H3HgV2F9 [#164]; ML-r²SCAN+U; m_h* 16 mₑ
Er5Zr5Cl3O15F2 [#8]; ML-DFT-r2SCAN; m_h* 2.9 mₑ